Output of a DFT surrogate (not calculations)

Task: estimate the ML-r2SCAN with HSE06 band edges result for Cl on O's site in Lu2MoO6 (C2/c) (remark: further charges may be stable).
Answer: transition level below conduction band (+1/0) 1.07 eV

Task: estimate the ML-r2SCAN with HSE06 band edges result for Pr at the Sr position in Ba$_{3}$Sr$_{4}$O$_{7}$ (Immm) (remark: further charges may be stable; 4f levels left out).
Answer: transition level below conduction band (+1/0) 0.00 eV